Machine-learning estimates, not calculations

Calculations on the Ni–Fe complex (Ni_Al–Fe_Al) in AlN with estimated HSE06 yield a binding energy (positive if they attract) (Fe_Al(+1) + Ni_Al(0) → Fe_Al–Ni_Al(+1)) of 0.16 eV.
With estimated HSE06, we obtain for the As–As complex (As_O–As_O) in ZnO a binding energy (positive if they attract) (As_O(-1) + As_O(0) → As_O–As_O(-1)) of 0.91 eV.